# A fitted model's guesses for known or invented materials

According to ML-r2SCAN+rVV10, the (103) surface of BaNaBi2 (I4/mmm) has a surface energy of 0.51 J/m².